aluminum (110)–1L-PtS2 interface by ML-r2SCAN+rVV10 -> unrelaxed interfacial cleavage energy 1.0 J/m2